Calculated results with some random noise added

Crystal  Space group  Case  Functional  Remark  Result
monoclinic HfO2  P2_1/c  Ba-Sn pair (BaHf–SnHf)  approximate hybrid DFT (HSE06)  the host may rearrange around Ba_Hf–Sn_Hf(+1); a lower state of Ba_Hf–Sn_Hf(+1) may be missing; the host may rearrange around Ba_Hf(+1); a lower state of Ba_Hf(+1) may be missing  binding energy (positive if they attract) (Ba_Hf(+1) + Sn_Hf(0) → Ba_Hf–Sn_Hf(+1)) 0.37 eV
alpha-quartz SiO2  P3_221  Ge-P pair (GeSi–PSi)  approximate hybrid DFT (HSE06)  -  binding energy (positive if they attract) (Fermi level at mid-gap) -0.24 eV
rhombohedral perovskite LaAlO3  -  N-vacancy pair (NO–VO)  approximate hybrid DFT (HSE06)  N_O–v_O(+6) may not be converged  binding energy (positive if they attract) (N_O(+4) + v_O(+2) → N_O–v_O(+6)) -0.89 eV
cubic BN  -  O-vacancy pair (ON–VB)  approximate hybrid DFT (HSE06)  -  binding energy (positive if they attract) (between neutral defects) 6.02 eV
HfSiO4  I41/amd  P on Si's site next to a vacancy of Si  approximate hybrid DFT (HSE06)  P_Si–v_Si(+1) can rearrange into a lower defect; P_Si–v_Si can rearrange into a lower defect; v_Si(0) can rearrange into a lower defect; v_Si can rearrange into a lower defect  binding energy (positive if they attract) (P_Si(+1) + v_Si(0) → P_Si–v_Si(+1)) 0.16 eV
4H-SiC  P6_3mc  Si-H pair (Si_C–H_i)  approximate hybrid DFT (HSE06)  -  binding energy (positive if they attract) (between neutral defects) 0.42 eV
wurtzite GaN  P63mc  B on Ga's site next to Fe on Ga's site  approximate hybrid DFT (HSE06)  -  binding energy (positive if they attract) (B_Ga(0) + Fe_Ga(0) → B_Ga–Fe_Ga(0)) 0.04 eV
β-Ga2O3  C2/m  Ge on Ga's site next to Ge on Ga's site  approximate hybrid DFT (HSE06)  -  binding energy (positive if they attract) (Fermi level at the host's own trapped hole's level) -0.49 eV
wurtzite ZnO  P6_3mc  Ag-Na pair (AgZn–NaZn)  approximate hybrid DFT (HSE06)  a level of Na_Zn may be missing  binding energy (positive if they attract) (Fermi level at the valence band's top) 0.22 eV
α-quartz GeO2  -  P-vacancy pair (PGe–VGe)  approximate hybrid DFT (HSE06)  the host may rearrange around P_Ge–v_Ge(0); P_Ge–v_Ge can rearrange into a lower defect; v_Ge can rearrange into a lower defect  binding energy (positive if they attract) (P_Ge(+1) + v_Ge(-1) → P_Ge–v_Ge(0)) 2.18 eV
monoclinic ZrO2  -  Ga-Nb pair (GaZr–NbZr)  approximate hybrid DFT (HSE06)  -  binding energy (positive if they attract) (Ga_Zr(-1) + Nb_Zr(-1) → Ga_Zr–Nb_Zr(-2)) -0.06 eV
cubic GaAs  -  Si-vacancy pair (SiAs–VGa)  approximate hybrid DFT (HSE06)  Si_As–v_Ga(0) can rearrange into a lower defect; Si_As–v_Ga can rearrange into a lower defect; v_Ga can rearrange into a lower defect  binding energy (positive if they attract) (between neutral defects) 0.65 eV